ML estimates for materials that may not exist:

tetragonal BaFe5O15Sr4(101) surface [P4/mmm] / ML-r2SCAN+rVV10 / surface energy γ: 1.41 J m⁻²